ML estimates for materials that may not exist (not calculations)

Q: What does ML-r²SCAN+rVV10 with HSE06 band edges give for BeAl2O4 (100) (Pnma) contacted by Sc5Ge3 (0001) (P6_3/mcm) (remark: this method failed a lab check)?
A: The Schottky barrier to the conduction band is 3.7 eV.

Q: What does ML-r²SCAN+rVV10 with HSE06 band edges give for Ag3AsS4 (010) (Pmn2_1) contacted by PrH2 (111) (Fm-3m) (remark: this method failed a lab check; 4f levels left out)?
A: The Schottky barrier to the conduction band is 0.4 eV.

Task: estimate the ML-r²SCAN+rVV10 with HSE06 band edges result for ZnSnAs2 (100) (I-42d) contacted by NiAl (111) (Pm-3m) (remark: this method failed a lab check).
Answer: Schottky barrier to the conduction band 0.2 eV

Task: estimate the ML-r²SCAN+rVV10 with HSE06 band edges result for PbI2 (0001) (P6_3mc) [4H polytype] contacted by Nb3Se4 (10-10) (P6_3/m) (remark: this method failed a lab check).
Answer: Schottky barrier to the conduction band -0.2 eV